ML-r2SCAN+rVV10 gives amorphous Ge/Sr-doped SiO₂ (6 cation % Ge and 5 cation % Sr) (remark: a learned potential made the glass) a Young's modulus of 65 GPa.
ML-r2SCAN meta-GGA gives Hf2Ga3 on CdS(10-10) an interface energy of 0.18 J/m².
ML-r2SCAN meta-GGA predicts that paired Si-on-Er and Er-on-Si antisites in ErSi₂ (space group Fd3̄m, #227) (charge: 0) has an energy to exchange two nearby atoms of 3.91 eV.
ML-HSE06 hybrid DFT predicts that Hf6InCS4 (space group P63/mmc) has a predicted band gap of 0.00 eV.
ML-r2SCAN meta-GGA gives Cu₂TiSc (space group Fm3̄m, #225) a phonon-limited resistivity at 300 K of 32.4 μΩ cm.
ML-G0W0 with spin-orbit coupling gives Zn₂Sn₂Sb₃N (space group C2/c, #15) a predicted band gap of 0.17 eV.
ML-HSE06 hybrid DFT gives FrLiAm₂O₄ (space group Cmcm, #63) a predicted band gap of 1.79 eV.
ML-r2SCAN meta-GGA predicts that a Nb₃Te₄(0001) slab (space group R3̄, #148) has a surface energy of 0.44 J/m2.
ML-HSE06 hybrid DFT predicts that an antifluorite Mg₂Si(111) slab (from the bulk band edges) has an ionization energy of 3.30 eV.
ML-r2SCAN meta-GGA predicts that paired Ag-on-Sn and Sn-on-Ag antisites in NdSnAg (space group Cmcm, #63) (charge: 0) has an energy to exchange two nearby atoms of 1.24 eV.
ML-r2SCAN+rVV10 with HSE06 band edges gives a Fm3̄m SrTe (100)/C2/c BiVO₄ (010) heterostructure a valence offset (film less substrate) of 2.50 eV.
ML-optB86b-vdW predicts that Al2Se2S (space group P63) has a formation energy of -0.95 eV/atom.